Estimates from a network trained on simulations for possibly hypothetical materials (not simulated directly):

| crystal | space group | method | remark | glass limit of κ_lat [W/m·K] |
|---|---|---|---|---|
| YPdAg | #186 | ML-r²SCAN+rVV10 | probably metallic, and in good metals electrons carry most of the heat | 0.54 |
| Pd2Cd3Al2 | #12 | ML-DFT (r2SCAN) | probably metallic, and in good metals electrons carry most of the heat | 0.72 |
| Ta2Nb6Mo | P-1 | ML-DFT (r2SCAN) | probably metallic, and in good metals electrons carry most of the heat | 0.71 |
| LaCTa3O11 | #5 | ML-DFT (r2SCAN) | - | 1.1 |
| MgCa6P | #123 | ML-DFT (r2SCAN) | probably metallic, and in good metals electrons carry most of the heat | 0.55 |
| Mg2Cu3Ge | #194 | ML-DFT (r2SCAN) | probably metallic, and in good metals electrons carry most of the heat | 1.1 |
| RbSc(CO3)2 | #15 | ML-DFT (r2SCAN) | - | 1.1 |
| Pd5SeAu2 | #139 | ML-DFT (r2SCAN) | probably metallic, and in good metals electrons carry most of the heat | 0.59 |
| TlTbS2 | R-3m | ML-r²SCAN+rVV10 | - | 0.50 |
| La8Y10GeSb11Pt4Se2 | P4mm | ML-r²SCAN+rVV10 | probably metallic, and in good metals electrons carry most of the heat | 0.54 |
| MgGa2Se2S2 | #12 | ML-DFT (r2SCAN) | - | 0.60 |
| Rb4SrPbO4 | #58 | ML-r²SCAN+rVV10 | - | 0.43 |